Estimated by a model fitted to DFT

crystal & functional & remark & W$_{sep}$ [J/m²] \\
\hline
tetragonal Ir$_3$Si(001) deposited on cubic Ir(111) & ML-estimated r2SCAN+rVV10 & - & 5.16 \\
Fm-3m Ir(111) on Cmc21 Si2N2O(010) & ML-estimated r2SCAN+rVV10 & this method failed a lab check: work of separation & 2.4 \\
tetragonal PdHg(110) deposited on rhombohedral PtCoO$_2$(0001) & ML-estimated r2SCAN+rVV10 & - & 3.8 \\
InSe(0001) [P$\bar{6}$m2] deposited on tetragonal PbTiO$_3$(100) & ML-estimated r2SCAN+rVV10 & - & 0.33 \\